Estimates from a network trained on simulations for known or invented materials (not simulated directly):

NiAl(110) on WO3(−101) (monoclinic tungsten trioxide structure) | ML-r2SCAN+rVV10 (remark: this method failed a lab check) | work of separation (WoS): 0.80 J/m²
C-terminated MoC (0001) (tungsten carbide structure) with an Ag (001) overlayer | ML-r2SCAN+rVV10 (remark: this method failed a lab check) | work of separation (WoS): 2.71 J/m²
Rh(001) on SnO2-ended BaSnO3(001) (cubic perovskite structure) | ML-r2SCAN+rVV10 (remark: this method failed a lab check) | work of separation (WoS): 2.20 J/m²
SiO2 (0001) (quartz structure) with a Na (110) overlayer | ML-r2SCAN+rVV10 (remark: this method failed a lab check) | work of separation (WoS): 0.19 J/m²
Zn(0001) on W2C(101) (ζ-Fe2N structure) | ML-r2SCAN+rVV10 (remark: this method failed a lab check) | work of separation (WoS): 2.65 J/m²
HfSi (111) (FeB structure) with a Tl (0001) overlayer | ML-r2SCAN+rVV10 (remark: this method failed a lab check) | work of separation (WoS): 1.32 J/m²
RuAl(110) on LiGaO2(010) (β-NaFeO2 structure) | ML-r2SCAN+rVV10 (remark: this method failed a lab check) | work of separation (WoS): 1.61 J/m²
BaO-terminated BaZrO3 (001) (cubic perovskite structure) with a V (110) overlayer | ML-r2SCAN+rVV10 (remark: this method failed a lab check) | work of separation (WoS): 1.21 J/m²
Ti-terminated PbTiO3 (100) (tetragonal perovskite structure) with a NiAl (110) overlayer | ML-r2SCAN+rVV10 (remark: this method failed a lab check) | work of separation (WoS): 1.27 J/m²
Au(001) on Sr2TiO4(001) (K2NiF4 structure) | ML-r2SCAN+rVV10 (remark: this method failed a lab check) | work of separation (WoS): 0.91 J/m²
HfO2 (111) (baddeleyite structure) with a Cu3Au (111) overlayer | ML-r2SCAN+rVV10 (remark: this method failed a lab check) | work of separation (WoS): 0.90 J/m²
TiN(001) on NbC(110) (rock salt structure) | ML-r2SCAN+rVV10 (remark: this method failed a lab check) | work of separation (WoS): 2.70 J/m²
NbO (110) (niobium monoxide structure) with a Fe (110) overlayer | ML-r2SCAN+rVV10 (remark: this method failed a lab check) | work of separation (WoS): 3.42 J/m²
NbO (110) (niobium monoxide structure) with a CuZn (110) overlayer | ML-r2SCAN+rVV10 (remark: this method failed a lab check) | work of separation (WoS): 2.56 J/m²
Ga-terminated Ti2GaC (0001) (211 MAX structure) with a Pd (111) overlayer | ML-r2SCAN+rVV10 (remark: this method failed a lab check) | work of separation (WoS): 4.15 J/m²
YVO4 (110) (zircon structure) with a Mo (110) overlayer | ML-r2SCAN+rVV10 (remark: this method failed a lab check) | work of separation (WoS): 1.66 J/m²